Approximate values from a learned model for possibly hypothetical materials.

crystal & space group & case & theory & remark & result \\
\hline
TiRh$_{3}$Al$_{2}$ & P4/nmm, no. 129 & - & ML-r2SCAN meta-GGA & - & real part ε$_{1}$ of the complex permittivity for 633 nm light 5 \\
Ba$_{2}$Sr$_{3}$Y$_{7}$Te$_{12}$ & Immm, no. 71 & - & ML-r2SCAN+rVV10 & - & cohesive energy per atom 4.7 eV atom⁻¹ \\
Cs$_{2}$OsF$_{6}$ & P$\bar{3}$m1, no. 164 & - & ML-r2SCAN shifted to the HSE06 gap & - & refractive index for 589 nm light polarised normal to the c axis 1.6 \\
Mg$_{3}$Rh$_{2}$H$_{12}$ & I$\bar{4}$, no. 82 & $\mathrm{v_{H}}$ defect & ML-r2SCAN with HSE06 band edges & further charges may be stable & (0/-) acceptor level below the conduction band 0.8 eV \\
Cs$_{2}$RbFr$_{3}$F$_{6}$ & C2/m, no. 12 & - & ML-r2SCAN shifted to the HSE06 gap & - & Abbe value 73 \\
RbLuW2O8 & C2/c & N on O's site & ML-r2SCAN, against HSE06's band edges & - & distance of the deepest charge transition level from the closer band edge 2.0 eV \\
SrAl$_{4}$Cu$_{5}$ & R3m, no. 160 & - & ML-r2SCAN meta-GGA & - & ρ·λ 16 ×10⁻¹⁶ Ω m² \\
C$_{28}$H$_{40}$AgO$_{2}$As$_{2}$ & P$\bar{1}$, no. 2 & - & ML-r2SCAN with spin–orbit coupling & - & valence-band spin-splitting coefficient α 0.000 eV Å \\
Ba$_{3}$Ni$_{2}$C$_{6}$ & R$\bar{3}$m, no. 166 & - & ML-r2SCAN+rVV10 & - & net magnetization 0.00 μB/atom \\
LiRa(CO$_{3}$)(OH) & Pmn2$_{1}$, no. 31 & - & ML-r2SCAN meta-GGA & - & frequency of the strongest IR mode 2245 1/cm \\
Rb$_{2}$CN$_{2}$ & I4/m, no. 87 & at 300 K & ML-r2SCAN meta-GGA & - & median free path ℓ of the phonons that carry heat 8 nm \\
Y$_{3}$CuSn$_{2}$S$_{8}$ & P$\bar{1}$, no. 2 & - & ML-r2SCAN meta-GGA & - & bandgap (r2SCAN, SOC not included) 1.3 eV \\
RaGe$_{2}$O$_{5}$ & Cmce, no. 64 & neutral $\mathrm{v_{O}}$ defect, O-rich & ML-r2SCAN meta-GGA & - & Δμ$_{tot}$ 0.0 μB \\
Y$_{6}$MgTa$_{2}$C$_{9}$O$_{32}$ & P1, no. 1 & - & ML-r2SCAN meta-GGA & - & m$_{h}$* (DOS) 13 m0 \\
BaAg$_{2}$F$_{11}$ & Pbam, no. 55 & - & ML-r2SCAN meta-GGA & - & average volume per atom 15 A^3/atom \\
Ba4YSc2InO10 & P-1 & - & ML-r2SCAN+rVV10 & - & estimated min. direct gap 3.8 eV \\
CdZn$_{2}$BeTe$_{4}$ & Pmn2$_{1}$, no. 31 & - & ML-r2SCAN+rVV10 & - & pressure coefficient of the band gap dE_g/dP 69 meV/GPa \\
Na$_{4}$TiTe$_{4}$ & I$\bar{4}$2m, no. 121 & - & ML-r2SCAN+rVV10 and r2SCAN & - & max. piezo charge constant d (shear mode) 28 pC/N \\
HfSc2Zn & P4/mmm & - & ML-r2SCAN meta-GGA & - & wavelength at the reflectance minimum 467 nm \\
Tl$_{2}$Se$_{3}$O$_{12}$ & Pbcn, no. 60 & - & ML-r2SCAN shifted to the HSE06 gap & - & η$_{max}$ of an ideal 0.5 μm thick solar cell (direct transitions only) 1 % \\
C$_{10}$H$_{10}$O$_{2}$S$_{2}$ & P2$_{1}$, no. 4 & - & ML-r2SCAN+rVV10 shifted to the HSE06 gap & - & direct absorption onset at α = 10 μm⁻¹ 4.4 eV \\
Hf3Ni2Ir & P4/mmm & - & ML-r2SCAN meta-GGA & - & luminous transmittance T$_{lum}$ for a 10 nm thin film 38 % \\
Sr$_{4}$BaO$_{5}$ & R$\bar{3}$m, no. 166 & - & ML-PBE0, of the electrons alone, at long wavelengths & - & optical anisotropy Δn 0.00 \\
RaAsP & Pm & at 300 K & ML-r2SCAN meta-GGA & - & lattice heat conductivity 1.4 W m⁻¹ K⁻¹ \\